All results below come from a machine-learned surrogate that estimates what the named method would give; none is a calculation or measurement. Some random noise has been added.

Modelling the Mo-on-Ge substitution next to the Mn_Ge substitutional defect in germanium with estimated HSE06, one finds that the neutral complex binding energy is 2.2 eV.
Applied to the 1NN complex of the Ag-on-Si substitution with the N_Si substitutional defect in Si (Fd-3m), estimated HSE06 gives the pair binding energy (neutral charge states, negative if unbound) as about 2.0 eV.
Our estimated HSE06 estimate of the trap binding energy (last interstitial only, all species neutral, positive if trapped) for a single N2V defect in Ge with an extra Cr atom between lattice sites attached is about 3.4 eV.
If estimated HSE06 is used for substitutional In on the Si site paired with one vanadium atom in an interstitial position at nearest-neighbour distance in SiGe, ordered as zinc blende (the real alloy is random), the resulting neutral-state binding energy is 1.2 eV.
The estimated HSE06 number for the interstitial-to-cluster binding energy of interstitial Al held at a complex of one vacancy and four B on adjoining lattice sites in germanium (remark: all defects neutral) is about 5.2 eV.
The short answer is that the estimated HSE06 defect binding energy (pair and separate parts all uncharged, positive means bound) for Cd substituting for Si next to substitutional Ge on the Si site in Si is 0.3 eV.
The estimated HSE06 neutral-state binding energy for germanium containing Li occupying one Ge site and Cl at a site normally held by Ge as nearest neighbours is 2.8 eV.
For reference, the estimated HSE06 pairwise binding energy for Sn substituting for Ge next to a substitutional Cu atom in Ge (remark: all defects neutral) is 0.07 eV.
The binding energy (neutral pair relative to its separate neutral parts, positive if bound) that estimated HSE06 assigns to the 1NN complex of interstitial Na with one Sn atom in place of a host Ge atom in germanium is about 0.3 eV.
The estimated HSE06 result for the binding energy (neutral pair relative to its separate neutral parts, positive if bound) of In substituting for Si as a nearest neighbour of Zn substituting for Ge in SiGe (F-43m) is about 0.9 eV.
According to estimated HSE06, the neutral-interstitial binding energy for the complex formed when an interstitial O atom joins a vacancy decorated with three Mg on adjacent substitutional sites in silicon equals 3.5 eV.
Method: estimated HSE06; property: incremental interstitial binding energy; structure: the defect in Si made by adding interstitial Na to a vacancy whose nearest neighbours include three Mg (remark: all defects neutral); value: 2.0 eV.
